glassy La0.46Zr0.42Si0.12O1.77 was studied in ML-r2SCAN with HSE06's shift (remark: a learned potential made the glass; this method failed a lab check), where its predicted Tauc gap equals 5.35 eV. glassy Ta0.44La0.34Al0.22O1.94 was studied in ML-r2SCAN with HSE06's shift (remark: a learned potential made the glass; this method failed a lab check), where its predicted Tauc gap equals 5.08 eV. glassy La0.75Zn0.25O1.38 was studied in ML-r2SCAN with HSE06's shift (remark: a learned potential made the glass; this method failed a lab check), where its predicted Tauc gap equals 4.45 eV. Within ML-r2SCAN with HSE06's shift, glassy Hf0.76Si0.19W0.05O2.05 (remark: a learned potential made the glass; this method failed a lab check) is found to have a predicted Tauc gap of 4.69 eV. glassy La0.41Si0.4Al0.19O1.7 was studied in ML-r2SCAN with HSE06's shift (remark: a learned potential made the glass; this method failed a lab check), where its predicted Tauc gap equals 6.30 eV. Within ML-r2SCAN with HSE06's shift, glassy Hf0.89Pb0.11O1.89 (remark: a learned potential made the glass; this method failed a lab check) is found to have a predicted Tauc gap of 4.52 eV. Within ML-r2SCAN with HSE06's shift, amorphous Ti74Si26 oxynitride with 50% N (remark: a learned potential made the glass; this method failed a lab check) is found to have a predicted Tauc gap of 3.08 eV. amorphous Hf55Al45 oxynitride with 41% N was studied in ML-r2SCAN with HSE06's shift (remark: a learned potential made the glass; this method failed a lab check), where its predicted Tauc gap equals 3.75 eV. amorphous Ba57Ga43 oxide was studied in ML-r2SCAN with HSE06's shift (remark: a learned potential made the glass; this method failed a lab check), where its predicted Tauc gap equals 4.05 eV. Within ML-r2SCAN with HSE06's shift, glassy silicon calcium boron oxynitride (Ca/(Si+Ca+B) = 0.33, B/(Si+Ca+B) = 0.04, N/(N+O) = 0.45) (remark: a learned potential made the glass; this method failed a lab check) is found to have a predicted Tauc gap of 5.10 eV. Within ML-r2SCAN with HSE06's shift, amorphous La68Mg12Zr11Ti9 oxide (remark: a learned potential made the glass; this method failed a lab check) is found to have a predicted Tauc gap of 4.76 eV. glassy Se0.61Ge0.2Sb0.19 was studied in ML-r2SCAN with HSE06's shift (remark: a learned potential made the glass; this method failed a lab check), where its predicted Tauc gap equals 1.50 eV.